Within ML-r²SCAN, Co2Zn in P4/mmm is found to have a Debye temperature θ$_{D}$ of 410 K.